Learned estimates of DFT results for known or invented materials.

When Al2ZnAg2Y in Cmc21, No. 36 is calculated with ML-r2SCAN, the A^U is 0.25.